Surrogate-model predictions

Formula  Space group  Case  Functional  Result
β-gallium(III) oxide  -  complex of a selenium substitutional on oxygen and the oxygen self-interstitial  ML-HSE  pair binding energy (isolated defects minus complex) for Se_O⁺² + Oᵢ⁰ → (Se_O–Oᵢ)⁺² 1.45 eV
aluminum nitride  -  complex of an iron substitutional on aluminum and oxygen in an interstitial position  ML-predicted HSE  pair binding energy (isolated defects minus complex) for n-type limit, EF = Ec -0.59 eV
monoclinic hafnia  P2₁/c  complex of fluorine in an interstitial position and nitrogen in an interstitial position  surrogate HSE  pair binding energy (isolated defects minus complex) for Fᵢ⁻¹ + Nᵢ⁻¹ → (Fᵢ–Nᵢ)⁻² 0.18 eV
alpha-quartz GeO2  P3121  Mg on Ge's site next to Zn on Ge's site  estimated HSE  pair binding energy (isolated defects minus complex) for Mg_Ge⁰ + Zn_Ge⁻¹ → (Mg_Ge–Zn_Ge)⁻¹ 1.7 eV
cubic Y2O3  Ia-3  Ge on Y's site next to interstitial C  ML-estimated HSE  pair binding energy (isolated defects minus complex) for Ge_Y⁺¹ + Cᵢ⁰ → (Ge_Y–Cᵢ)⁺¹ 1.69 eV
germanium  -  complex of chlorine at a substitutional site and a germanium vacancy  estimated HSE  pair binding energy (isolated defects minus complex) for p-type limit, EF = Ev 2.72 eV
zinc-blende SiGe  F-43m  Pt on Si's site next to a vacancy of Ge, an ordered alloy  ML-HSE  pair binding energy (isolated defects minus complex) for Pt_Si⁻¹ + v_Ge⁻¹ → (Pt_Si–v_Ge)⁻² 2.32 eV
zinc-blende silicon carbide  -  complex of a scandium substitutional on silicon and fluorine in an interstitial position  surrogate HSE  pair binding energy (isolated defects minus complex) for p-type limit, EF = Ev 1.37 eV
beta-silicon nitride  -  complex of a strontium substitutional on silicon and a zinc substitutional on silicon  ML-HSE  pair binding energy (isolated defects minus complex) for Sr_Si⁻² + Zn_Si⁻² → (Sr_Si–Zn_Si)⁻⁴ -1.81 eV
bixbyite indium(III) oxide  Ia-3  complex of cobalt in an interstitial position and nitrogen in an interstitial position  surrogate HSE  pair binding energy (isolated defects minus complex) for neutral pair from neutral constituents 1.44 eV
InGaZnO4  P2/m  As on Ga's site next to a vacancy of Ga, an ordered alloy  ML-HSE  pair binding energy (isolated defects minus complex) for As_Ga⁺² + v_Ga⁻³ → (As_Ga–v_Ga)⁻¹ 2.48 eV
baddeleyite (zirconium dioxide)  -  complex of a gallium substitutional on zirconium and the zirconium self-interstitial  estimated HSE  pair binding energy (isolated defects minus complex) for Ga_Zr⁻¹ + Zrᵢ⁰ → (Ga_Zr–Zrᵢ)⁻¹ 1.37 eV